At the ML-r2SCAN level, TiTaGeC (P6₃mc) shows a K_0 of 193 GPa.
At the ML-r2SCAN+rVV10 level, the cesium yttrium sulfide Cs₄Y₂S₅ (P1̄) shows a K_0 of 25.4 GPa.
At the ML-r2SCAN+rVV10 level, the aluminum silicide AlSi₃ (P6₃mc) shows a K_0 of 86 GPa.
At the ML-r2SCAN level, the magnesium zirconium rhodium oxide MgZr₃RhO₅ (R3̄) shows a K_0 of 179 GPa.
At the ML-r2SCAN level, Li₅RhNi₂ intermetallic (Pbam) shows a K_0 of 54 GPa.
At the ML-r2SCAN+D4 level, Al2In6Ag4Te3Se8 (P-1) shows a K_0 of 32.1 GPa.
At the ML-r2SCAN level, Ta₂V₃ZnReC₆ (P2/m) shows a K_0 of 277 GPa.
According to ML-r2SCAN, ZnInGa₅ intermetallic (P4/mmm) has a K_0 of 54 GPa.
At the ML-r2SCAN+rVV10 level, Na3SrY2P9Ru9 (R3m) shows a K_0 of 96 GPa.
According to ML-r2SCAN, the hafnium gallium iridium nitride Hf₆Ga₂₀IrN₂₇ (P3c1) has a K_0 of 200 GPa.
At the ML-r2SCAN level, ordered ScSn₀.₅Ge₀.₅ (P2₁/m) shows a K_0 of 85 GPa.
At the ML-r2SCAN level, Mo6O (R-3m) shows a K_0 of 271 GPa.
At the ML-r2SCAN level, the calcium gallium rhodium oxide Ca₂Ga₂RhO (C2/m) shows a K_0 of 81 GPa.
According to ML-r2SCAN+U, VCoAsO₆F₃ (P4₁) has a K_0 of 44.2 GPa.
According to ML-r2SCAN, LaLuAl₂Zn intermetallic (P4̄2m) has a K_0 of 65 GPa.
At the ML-r2SCAN level, the platinum gallium germanide Pt₃Ga₅Ge (C2/c) shows a K_0 of 130 GPa.